## AlLa$_2$NaS$_5$ in Cmc2$_1$
ML-DFT-r2SCAN results
formation energy: -2.01 eV per atom